Task: estimate the ML-r2SCAN+U result for monoclinic RbCr5O8 (C2/m).
Answer: average electron effective mass 5.4 m_e

Q: What does ML-r2SCAN+rVV10 give for triclinic GeSb2Se7 (P1)?
A: The average electron effective mass is 0.69 m_e.

Task: estimate the ML-r2SCAN+rVV10 result for (NpH4)2MgF4 (P21/c).
Answer: average electron effective mass 19.2 m_e

Q: What does ML-r2SCAN+rVV10 give for triclinic Bi2S4Cl7 (P-1)?
A: The average electron effective mass is 10.1 m_e.

Q: What does ML-r2SCAN+rVV10 give for triclinic KGaI3Br (P1)?
A: The average electron effective mass is 0.94 m_e.

Q: What does ML-r²SCAN give for orthorhombic Rb2H3 (Cmc21)?
A: The average electron effective mass is 1.18 m_e.

Task: estimate the ML-r2SCAN+rVV10 result for Rb3Mg14Sn7Sb7 (P-1).
Answer: average electron effective mass 0.49 m_e

Q: What does ML-r²SCAN give for orthorhombic MgScPH2 (Cmcm)?
A: The average electron effective mass is 0.38 m_e.

Q: What does ML-r²SCAN give for rhombohedral Na4Y3US8 (R-3m)?
A: The average electron effective mass is 0.54 m_e.

Q: What does ML-r2SCAN+U give for Na3Ce2(CO3)4F (P63/mmc)?
A: The average electron effective mass is 40 m_e.

Task: estimate the ML-r²SCAN result for monoclinic MgAl2SiO4(OH)4 (P21).
Answer: average electron effective mass 0.49 m_e

Q: What does ML-r2SCAN+U give for monoclinic Hf4BMo2AsO16 (Pc)?
A: The average electron effective mass is 6.3 m_e.

Q: What does ML-r²SCAN give for PbSi2O6 (P-31m)?
A: The average electron effective mass is 0.32 m_e.

Q: What does ML-r²SCAN give for monoclinic NaTl3W2O8 (P21/c)?
A: The average electron effective mass is 1.45 m_e.

Task: estimate the ML-r2SCAN+rVV10 result for C20H32Ag2F6O6Cr2 (P-1).
Answer: average electron effective mass 13.1 m_e

Task: estimate the ML-r2SCAN+U result for monoclinic Ca3FeNb8S24 (P2).
Answer: average electron effective mass 7.6 m_e

Task: estimate the ML-r2SCAN+rVV10 result for triclinic C5H8BrIN2OS (P-1).
Answer: average electron effective mass 5.2 m_e

Q: What does ML-r2SCAN+U give for NiAl2MoO6 (C2/c)?
A: The average electron effective mass is 12.0 m_e.

Task: estimate the ML-r2SCAN+U result for trigonal MgMnTeO6 (P312).
Answer: average electron effective mass 3.3 m_e

Task: estimate the ML-r2SCAN+rVV10 result for monoclinic C13H13NO4 (C2).
Answer: average electron effective mass 6.9 m_e

Q: What does ML-r2SCAN+U give for triclinic Ca6YMn(BO3)6 (P-1)?
A: The average electron effective mass is 18.0 m_e.

Q: What does ML-r2SCAN+rVV10 give for monoclinic C12H8MnN8 (P21)?
A: The average electron effective mass is 9.9 m_e.

Task: estimate the ML-r²SCAN result for C24H20O10S2 (P-1).
Answer: average electron effective mass 6.2 m_e

Task: estimate the ML-r²SCAN result for cubic AuAlCr4S8 (F-43m).
Answer: average electron effective mass 0.69 m_e

Q: What does ML-r2SCAN+rVV10 give for Na2AuSbS4 (P21/m)?
A: The average electron effective mass is 0.49 m_e.

Q: What does ML-r²SCAN give for monoclinic PdCu4(SeO3)4Br2 (C2/c)?
A: The average electron effective mass is 5.5 m_e.

Q: What does ML-r²SCAN give for LiInCr4S8 (F-43m)?
A: The average electron effective mass is 0.43 m_e.

Task: estimate the ML-r2SCAN+U result for SrNiOsO6 (P312).
Answer: average electron effective mass 1.73 m_e

Q: What does ML-r2SCAN, without spin-orbit coupling, over all directions give for Cs2SrCd2O4 (C2/m)?
A: The average electron effective mass is 0.41 m_e.

Q: What does ML-r2SCAN+rVV10 give for K2YNpSe4 (P2/m)?
A: The average electron effective mass is 0.51 m_e.

Task: estimate the ML-r²SCAN result for monoclinic Be15FeS16 (P21/c).
Answer: average electron effective mass 11.5 m_e

Q: What does ML-r2SCAN+rVV10, without spin-orbit coupling, over all directions give for orthorhombic BaHgF4 (Cmc21)?
A: The average electron effective mass is 0.64 m_e.